Surrogate-model predictions

compound & functional & remark & work of separation [J/m^2] \\
\hline
RuAl(110) on LaAlO3(11−20) (rhombohedral perovskite structure) & surrogate r2SCAN+rVV10 & this method failed a lab check: a work of adhesion's change between two substrates & 1.69 \\
Fm-3m PmPo(100) on Pnma Pt2Ge3(100) & surrogate r2SCAN+rVV10 & - & 1.81 \\
orthorhombic IrSi (101)/cubic C (111) interface & surrogate r2SCAN+rVV10 & this method failed a lab check: work of separation & 4.91 \\
bcc Li (110)/TiSi$_2$ (010) [Cmcm] interface & surrogate r2SCAN+rVV10 & - & 2.4 \\
Pd(111) on MgB-ended MgB2(10−14) (aluminium diboride structure) & surrogate r2SCAN+rVV10 & this method has passed no lab check, and failed one on pairs that react & 3.62 \\
P-6m2 NbN(10-10) on P63/mcm Y5Si3(10-10) & surrogate r2SCAN+rVV10 & - & 2.91 \\
interface between Hf (0001) and V$_2$C (111) (ζ-Fe2N structure) & surrogate r2SCAN+rVV10 & this method has passed no lab check, and failed one on pairs that react & 4.23 \\
L12 VRh$_3$ (110)/α-SrTa$_2$O$_6$ (001) interface & surrogate r2SCAN+rVV10 & this method failed a lab check: work of separation & 1.77 \\
cubic VH$_2$ (110)/cubic CeO$_2$ (111) interface & surrogate r2SCAN+rVV10 & this method failed a lab check: work of separation & 1.96 \\
TiSi$_2$ (111) [Fddd]/hexagonal MgB$_2$ (10$\bar{1}$1) interface & surrogate r2SCAN+rVV10 & - & 2.1 \\
hexagonal Zr$_5$Si$_3$ (10$\bar{1}$0)/monoclinic SrNb$_2$O$_6$ (010) interface & surrogate r2SCAN+rVV10 & this method failed a lab check: work of separation & 2.19 \\
tetragonal TiAl (110)/fcc Co (111) interface & surrogate r2SCAN+rVV10 & - & 4.07 \\
cubic LaH$_2$ (110)/hexagonal TaS$_2$ (0001) interface & surrogate r2SCAN+rVV10 & - & 1.9 \\
WC-type ZrTe (10$\bar{1}$1)/α-Cr$_2$O$_3$ (01$\bar{1}$2) interface & surrogate r2SCAN+rVV10 & this method failed a lab check: work of separation & 2.93 \\
hexagonal PdTe (10$\bar{1}$1)/cubic ScSb (100) interface & surrogate r2SCAN+rVV10 & - & 1.12 \\
I4/mmm VNi3(112) on Pm-3m YPt3(111) & surrogate r2SCAN+rVV10 & - & 4.06 \\
rock-salt TbAs (100)/monoclinic Ba$_2$ZnO$_3$ (001) interface & surrogate r2SCAN+rVV10 & this method failed a lab check: work of separation & 0.97 \\
tetragonal MoSi$_2$ (001)/tetragonal HgCdTe$_2$ (100) [zincblende (110)] interface & surrogate r2SCAN+rVV10 & this method failed a lab check: work of separation & 0.93 \\
antiperovskite Ti$_3$InN (100)/cubic AuZn (110) interface & surrogate r2SCAN+rVV10 & - & 2.73 \\
P6/mmm YCu5(10-10) on Cmcm CsCuO(110) & surrogate r2SCAN+rVV10 & this method failed a lab check: work of separation & 0.64 \\
cubic LaMg$_2$ (110)/orthorhombic SrGd$_2$O$_4$ (001) interface & surrogate r2SCAN+rVV10 & this method failed a lab check: work of separation & 1.6 \\
tetragonal CdGeAs$_2$ (100)/orthorhombic Sr$_3$Sn$_2$O$_7$ (100) interface & surrogate r2SCAN+rVV10 & - & 0.64 \\
tetragonal Fe$_2$B (101)/cubic TiRu (110) interface & surrogate r2SCAN+rVV10 & - & 4.57 \\
monoclinic Ni$_3$Sn$_4$ (001)/cubic MgAg (111) interface & surrogate r2SCAN+rVV10 & - & 1.79 \\
Cu(001) on Ti-ended Ti2GaC(0001) (211 MAX structure) & surrogate r2SCAN+rVV10 & this method has passed no lab check, and failed one on pairs that react & 4.38 \\
cubic RbF (100)/PbFCl-type LaSF (001) interface & surrogate r2SCAN+rVV10 & - & 0.31 \\
orthorhombic YGe (010)/tetragonal La$_2$O$_2$Te (102) interface & surrogate r2SCAN+rVV10 & this method failed a lab check: work of separation & 1.14 \\
orthorhombic Rb$_2$Se$_3$ (110)/rhombohedral Ba$_2$NF (0001) interface & surrogate r2SCAN+rVV10 & - & 0.55 \\
cubic LiBr (100)/cubic Ag$_3$PO$_4$ (100) interface & surrogate r2SCAN+rVV10 & - & 0.69 \\
B2 ErMg (111)/cubic Laves phase PrPt$_2$ (111) interface & surrogate r2SCAN+rVV10 & - & 3.55 \\
delafossite PtCoO$_2$ (0001)/tetragonal MnPd (001) interface & surrogate r2SCAN+rVV10 & - & 5.45 \\
CsCl-type PrHg (111)/rock-salt LaBi (100) interface & surrogate r2SCAN+rVV10 & - & 1.23 \\